HfGe (Pnma)
functional: ML-r2SCAN meta-GGA
average linear thermal expansion coefficient at 300 K: 9.1 ppm/K

Tb3GaO6 (Cmc2_1)
functional: ML-r²SCAN, quasi-harmonic to first order
mean linear thermal expansion coefficient at 300 K from r2SCAN: 8.1 ppm/K